Estimates for ideal, clean interfaces

Task: estimate the ML-estimated r²SCAN+rVV10 result for SiC (111)A [F$\bar{4}$3m] covered by hexagonal Zr (0001) (remark: this method failed a lab check: work of separation).
Answer: work of interfacial separation 5.26 J m-2

Q: What does ML-estimated r²SCAN+rVV10 give for rhombohedral RbLuSe$_{2}$ (0001) covered by pyrochlore Bi$_{2}$Ru$_{2}$O$_{7}$ (111) (remark: this method failed a lab check: work of separation)?
A: The work of interfacial separation is 0.46 J m-2.

Q: What does ML-estimated r²SCAN+rVV10 give for tetragonal MnO$_{2}$ (110) covered by cubic RuAl (100) (remark: this method failed a lab check: work of separation)?
A: The work of interfacial separation is 3.35 J m-2.

Task: estimate the ML-estimated r²SCAN+rVV10 result for Li(110) on MoSi-ended Mo3Si(001) (A15 structure) (remark: this method has passed no lab check, and failed one on pairs that react).
Answer: work of separation (WoS) 2.12 J m-2